Estimated by a model fitted to DFT

Q: What does surrogate r2SCAN+rVV10 give for the tetragonal BaHBr(001)/cubic Si(100) interface?
A: The work of separation per unit area is 0.35 J/m^2.

Q: What does surrogate r2SCAN+rVV10 give for I4/mmm MoSi2(101) on C2/m Pt3Si(11-1)?
A: The work of separation per unit area is 3.79 J/m^2.

Task: estimate the surrogate r2SCAN+rVV10 result for Pnnm Pd2B(101) on Cmcm Ca3VN3(010) (remark: this method failed a lab check: work of separation).
Answer: work of separation per unit area 1.79 J/m^2

Q: What does surrogate r2SCAN+rVV10 give for the cubic ZrB₁₂(111)/hexagonal BN(0001) interface (remark: this method failed a lab check: work of separation)?
A: The work of separation per unit area is 0.41 J/m^2.

Q: What does surrogate r2SCAN+rVV10 give for the Ag(001)/YB-terminated YB₂(11−21) interface (remark: this method has passed no lab check, and failed one on pairs that react)?
A: The interface separation energy is 1.94 J/m^2.

Task: estimate the surrogate r2SCAN+rVV10 result for the hexagonal C(0001)/trigonal Ag₂F(10-10) interface.
Answer: work of separation per unit area 0.4 J/m^2

Q: What does surrogate r2SCAN+rVV10 give for the rhombohedral CdCl₂(0001)/trigonal CaCd₂P₂(0001) interface?
A: The work of separation per unit area is 0.33 J/m^2.

Task: estimate the surrogate r2SCAN+rVV10 result for the tetragonal PtS(001)/cubic SnTe(100) interface.
Answer: work of separation per unit area 0.39 J/m^2

Q: What does surrogate r2SCAN+rVV10 give for the cubic Ta(100)/hexagonal Tm(0001) interface?
A: The work of separation per unit area is 3.34 J/m^2.

Q: What does surrogate r2SCAN+rVV10 give for P6/mmm TiB2(0001) on Fm-3m SnTe(100) (remark: this method failed a lab check: work of separation)?
A: The work of separation per unit area is 3.09 J/m^2.

Q: What does surrogate r2SCAN+rVV10 give for the cubic ZrB₁₂(111)/cubic Cu₃Au(100) interface?
A: The work of separation per unit area is 4.1 J/m^2.

Task: estimate the surrogate r2SCAN+rVV10 result for the Mg(0001)/Sr-terminated SrMoO₃(001) interface (remark: this method has passed no lab check, and failed one on pairs that react).
Answer: interface separation energy 0.87 J/m^2

Task: estimate the surrogate r2SCAN+rVV10 result for the tetragonal Pt₂Si(100)/trigonal Ag₂F(10-10) interface.
Answer: work of separation per unit area 1.84 J/m^2

Q: What does surrogate r2SCAN+rVV10 give for the tetragonal HfSiS(001)/cubic Co(111) interface?
A: The work of separation per unit area is 1.89 J/m^2.

Task: estimate the surrogate r2SCAN+rVV10 result for the cubic PbTe(111)/rhombohedral In₆WO₁₂(0001) interface.
Answer: work of separation per unit area 0.46 J/m^2

Q: What does surrogate r2SCAN+rVV10 give for the hexagonal ZrTe(10-10)/orthorhombic K₂Se₃(110) interface (remark: this method failed a lab check: work of separation)?
A: The work of separation per unit area is 0.29 J/m^2.

Q: What does surrogate r2SCAN+rVV10 give for the rhombohedral KPrO₂(10-14)/orthorhombic Rh₂O₃(100) interface?
A: The work of separation per unit area is 1.76 J/m^2.

Q: What does surrogate r2SCAN+rVV10 give for the tetragonal HfSiO₄(100)/tetragonal Ba₂ZnN₂(110) interface?
A: The work of separation per unit area is 0.73 J/m^2.

Task: estimate the surrogate r2SCAN+rVV10 result for the cubic Mo(100)/tetragonal TiH₂(101) interface.
Answer: work of separation per unit area 3.61 J/m^2

Task: estimate the surrogate r2SCAN+rVV10 result for the trigonal CaSb₂O₆(10-11)/trigonal SrZn₂P₂(0001) interface.
Answer: work of separation per unit area 0.99 J/m^2

Q: What does surrogate r2SCAN+rVV10 give for Cmcm TiSi2(001) on Immm RbO(011) (remark: this method failed a lab check: work of separation)?
A: The work of separation per unit area is 0.39 J/m^2.

Task: estimate the surrogate r2SCAN+rVV10 result for P63mc CdSe(10-10) on Immm Na2PtO2(001).
Answer: work of separation per unit area 0.46 J/m^2

Q: What does surrogate r2SCAN+rVV10 give for the monoclinic ZrS₃(001)/HfO₂(010) (Pbca) interface?
A: The work of separation per unit area is 0.29 J/m^2.

Task: estimate the surrogate r2SCAN+rVV10 result for Pnma SrNbO3(101) on I41/a BaWO4(001) (remark: this method failed a lab check: work of separation).
Answer: work of separation per unit area 1.52 J/m^2